1. TbFe₃(GaO₃)₄ in R32, No. 155: ML-r²SCAN+U and HSE06 maximum longitudinal piezoelectric voltage coefficient 23 mV m/N
2. Li₈TiO₆ in P6₃cm, No. 185: ML-r²SCAN maximum longitudinal piezoelectric voltage coefficient 13 mV m/N
3. ordered InTe₀.₅S₀.₅ in P6̄m2, No. 187: ML-r²SCAN+rVV10 and r²SCAN maximum longitudinal piezoelectric voltage coefficient 14 mV m/N
4. KMgP3O9 in P-6c2: ML-r²SCAN+U and HSE06 maximum longitudinal piezoelectric voltage coefficient 15 mV m/N
5. BaAgLiGeS₄ in C2, No. 5: ML-r²SCAN+rVV10 and r²SCAN maximum longitudinal piezoelectric voltage coefficient 52 mV m/N
6. ordered Hg₀.₅Mg₀.₅S in I4̄2d, No. 122: ML-r²SCAN+rVV10 and r²SCAN maximum longitudinal piezoelectric voltage coefficient 85 mV m/N
7. Zn₂Sn₂As₃P in C2, No. 5: ML-r²SCAN maximum longitudinal piezoelectric voltage coefficient 7 mV m/N
8. Mg₃BaTe₄ in P4̄3m, No. 215: ML-r²SCAN+rVV10 and r²SCAN maximum longitudinal piezoelectric voltage coefficient 113 mV m/N
9. BeMgSn₂As₄ in P2₁2₁2₁, No. 19: ML-r²SCAN maximum longitudinal piezoelectric voltage coefficient 4 mV m/N
10. Pb₂S₅ in P1, No. 1: ML-r²SCAN+rVV10 and r²SCAN maximum longitudinal piezoelectric voltage coefficient 136 mV m/N
11. MnCoFe4O8 in F-43m: ML-r²SCAN+U and HSE06 maximum longitudinal piezoelectric voltage coefficient 5 mV m/N
12. Cs₃SeO(CO₃)(O₂)₂ in Cm, No. 8: ML-r²SCAN maximum longitudinal piezoelectric voltage coefficient 128 mV m/N
13. Ag₂ErGaSe₄ in I4̄, No. 82: ML-r²SCAN+rVV10 and r²SCAN maximum longitudinal piezoelectric voltage coefficient 101 mV m/N
14. MgTiSiO₅ in Cc, No. 9: ML-r²SCAN maximum longitudinal piezoelectric voltage coefficient 84 mV m/N
15. Pr₃Ge₂O₇F₃ in P2₁, No. 4: ML-r²SCAN maximum longitudinal piezoelectric voltage coefficient 42 mV m/N
16. Sn₂Se₅ in P1, No. 1: ML-r²SCAN+rVV10 and r²SCAN maximum longitudinal piezoelectric voltage coefficient 208 mV m/N
17. Ca3SnSe10 in Cm: ML-r²SCAN+rVV10 and r²SCAN maximum longitudinal piezoelectric voltage coefficient 115 mV m/N
18. BaSrAgBi in F4̄3m, No. 216: ML-r²SCAN+rVV10 and r²SCAN maximum longitudinal piezoelectric voltage coefficient 6 mV m/N
19. Ag2SnSeS2 in Imm2: ML-r²SCAN+rVV10 and r²SCAN maximum longitudinal piezoelectric voltage coefficient 100 mV m/N
20. Cu₆TaNbS₈ in P4̄m2, No. 115: ML-r²SCAN maximum longitudinal piezoelectric voltage coefficient 47 mV m/N
21. ZrCu₂Pd₂Br₈F₈ in I222, No. 23: ML-r²SCAN and HSE06 maximum longitudinal piezoelectric voltage coefficient 63 mV m/N
22. BaCa₃Si₃CO₁₂ in P321, No. 150: ML-r²SCAN maximum longitudinal piezoelectric voltage coefficient 33 mV m/N
23. Li4SnS4 in P-421c: ML-r²SCAN maximum longitudinal piezoelectric voltage coefficient 66 mV m/N
24. ordered OsGa₂.₅Al₀.₅ in Cmm2, No. 35: ML-r²SCAN maximum longitudinal piezoelectric voltage coefficient 11 mV m/N